These calculated values have been blurred a little, so none is exact

The In_Hf–La_Hf complex in monoclinic HfO2 was studied in approximate HSE06 (remark: the host may rearrange around In_Hf–La_Hf(+2); the host may rearrange around In_Hf(+1); the host may rearrange around La_Hf(+1)), where its pairing energy for In_Hf⁺¹ + La_Hf⁺¹ -> (In_Hf–La_Hf)⁺² (positive means attraction) equals 1.32 eV.